Rough figures, taken from calculations and perturbed at random.

The approximate HSE06 hybrid DFT value of the E_bind (positive means attraction) for S_C⁰ + Hᵢ⁰ → (S_C-Hᵢ)⁰ for S on C's site next to interstitial H in C (Fd-3m) is about 2.8 eV.
Checked the approximate HSE06 hybrid DFT E_bind (positive means attraction) for n-type limit, EF = Ec for a Mn_Ga-Beᵢ pair in wurtzite GaN and got about 1.06 eV.
The approximate HSE06 hybrid DFT number for the E_bind (positive means attraction) for Hf_Si⁰ + V_Si⁰ + h⁺ → (Hf_Si-V_Si)⁺¹ of a Hf_Si-V_Si pair in low quartz (O₂Si) (remark: a lower state of Hf_Si–v_Si(+1) may be missing; Hf_Si–v_Si can rearrange into a lower defect) is about 3.6 eV.
Applied to a La_Hf-W_Hf pair in ordered Hf₀.₅Zr₀.₅O₂ (Pc, ordered alloy) (remark: some electrons of La_Hf–W_Hf(-4) may be the host's own; some electrons of W_Hf(-3) may be the host's own), approximate r2SCAN meta-GGA gives the E_bind (positive means attraction) for La_Hf⁻¹ + W_Hf⁻³ → (La_Hf-W_Hf)⁻⁴ as about 0.3 eV.
The short answer is that the approximate HSE06 hybrid DFT E_bind (positive means attraction) for Mg_Ti⁻² + Mg_Ti⁻² → (Mg_Ti-Mg_Ti)⁻⁴ for a Mg_Ti-Mg_Ti pair in rutile O₂Ti (remark: sensitive to the host's soft mode; Mg_Ti–Mg_Ti(-4) may not be converged) is -0.1 eV.
Based on approximate HSE06 hybrid DFT, the E_bind (positive means attraction) for Cl_O⁺¹ + Si_Al⁻¹ → (Cl_O-Si_Al)⁰ for Cl on O's site next to Si on Al's site in alpha-Al2O3 (R-3c) is estimated at about 1.1 eV.
Density functional theory with approximate PBE0 puts the E_bind (positive means attraction) for F_O⁺¹ + Hᵢ⁺¹ → (F_O-Hᵢ)⁺² for a F_O-Hᵢ pair in sapphire (Al₂O₃) at -0.39 eV.
Estimated E_bind (positive means attraction) for N_O⁻¹ + N_O⁻¹ → (N_O-N_O)⁻² for N on O's site next to N on O's site in hexagonal La2O3 (P-3m1) (remark: a level of N_O–N_O may be missing) (approximate HSE06 hybrid DFT): about -0.3 eV.
Within the approximate r2SCAN meta-GGA approximation, the E_bind (positive means attraction) for F_O⁺¹ + V_O⁰ → (F_O-V_O)⁺¹ for a F_O-V_O pair in N₂OSi₂ (Cmc2₁) takes the value 0.06 eV.
With approximate PBE0, the E_bind (positive means attraction) for Oᵢ⁰ + Oᵢ⁺¹ → (Oᵢ-Oᵢ)⁺¹ for an Oᵢ-Oᵢ pair in monoclinic O₂Zr is about 0.66 eV.
The E_bind (positive means attraction) for EF = Ev + Eg/2 obtained with approximate HSE06 hybrid DFT for a Si_Zr-V_Zr pair in m-O₂Zr (remark: Si_Zr–v_Zr(-4) may not be converged; v_Zr can rearrange into a lower defect) is 2.01 eV.
The value we adopt for the approximate r2SCAN meta-GGA E_bind (positive means attraction) for N_S⁻¹ + V_S⁻¹ → (N_S-V_S)⁻² of a N_S-V_S pair in 2H-S₂W (P6₃/mmc) (remark: N_S–v_S(-2) has its parts in two layers) is 0.23 eV.
The value we adopt for the approximate HSE06 hybrid DFT E_bind (positive means attraction) for n-type limit, EF = Ec of a N_O-Hᵢ pair in sinoite (N₂OSi₂) is about -0.40 eV.
The approximate HSE06 hybrid DFT E_bind (positive means attraction) for n-type limit, EF = Ec for a P_In-V_In pair in zinc blende InP (F4̄3m) (remark: P_In–v_In can rearrange into a lower defect; v_In can rearrange into a lower defect) is about 1.39 eV.
